{"formula": "Ca3ZnAl4O10", "sg": "Pca21", "case": "interstitial Li", "xc": "an ML model of the study of a defect (r2SCAN, against HSE06's band edges)", "remark": "further charges may be stable", "defect's formation energy in mid-gap, under the growth that favours it [eV]": 0.0}
{"formula": "Ti2RhIrAs2", "sg": "Pm", "case": "Ag at an interstitial site (Ag_i), at the chemical potential limit most favorable to the defect", "xc": "ML-r2SCAN with HSE06 band edges", "remark": "further charges may be stable", "formation energy with Fermi level in mid gap [eV]": 3.4}
{"formula": "TlAgTe", "sg": "Pnma", "case": "Sb replacing Te (Sb_Te), at the chemical potential limit most favorable to the defect", "xc": "ML-r2SCAN+rVV10 with HSE06 band edges", "remark": "further charges may be stable", "formation energy with Fermi level in mid gap [eV]": 0.5}
{"formula": "Zn2SnSe4", "sg": "P4122", "case": "Zn vacancy, in the growth that favours it most", "xc": "ML-r2SCAN with HSE06 band edges", "remark": "further charges may be stable", "formation energy with Fermi level in mid gap [eV]": 1.2}
{"formula": "Ga2Se3", "sg": "P61", "case": "interstitial Ga, in the growth that favours it most", "xc": "ML-r2SCAN with HSE06 band edges", "remark": "further charges may be stable", "formation energy with Fermi level in mid gap [eV]": 2.0}
{"formula": "NaSrHgBi", "sg": "P4/nmm", "case": "Hg vacancy, in the growth that favours it most", "xc": "ML-r2SCAN with HSE06 band edges", "remark": "further charges may be stable", "formation energy with Fermi level in mid gap [eV]": 0.4}
{"formula": "InGaP2", "sg": "I-42d", "case": "interstitial P, in the growth that favours it most", "xc": "ML-r2SCAN with HSE06 band edges", "remark": "further charges may be stable", "formation energy with Fermi level in mid gap [eV]": 3.1}
{"formula": "YInS3", "sg": "R-3", "case": "H at an interstitial site (H_i), at the chemical potential limit most favorable to the defect", "xc": "ML-r2SCAN+rVV10 with HSE06 band edges", "remark": "further charges may be stable", "formation energy with Fermi level in mid gap [eV]": 1.0}
{"formula": "Sc2S3", "sg": "Fddd", "case": "Mg replacing Sc (Mg_Sc)", "xc": "an ML model of the study of a defect (r2SCAN, against HSE06's band edges)", "remark": "further charges may be stable", "defect's formation energy in mid-gap, under the growth that favours it [eV]": 0.5}
{"formula": "LiYSnWO6", "sg": "P21", "case": "vacancy on the O sublattice (V_O), at the chemical potential limit most favorable to the defect", "xc": "ML-r2SCAN with HSE06 band edges", "remark": "further charges may be stable", "formation energy with Fermi level in mid gap [eV]": 1.7}
{"formula": "C6O2F4", "sg": "P21/c", "case": "Si replacing C (Si_C)", "xc": "an ML model of the study of a defect (r2SCAN+rVV10, against HSE06's band edges)", "remark": "further charges may be stable", "defect's formation energy in mid-gap, under the growth that favours it [eV]": 4.0}
{"formula": "CsK2Sb", "sg": "Fm-3m", "case": "Ba on K's site, in the growth that favours it most", "xc": "ML-r2SCAN+rVV10 with HSE06 band edges", "remark": "further charges may be stable", "formation energy with Fermi level in mid gap [eV]": 0.2}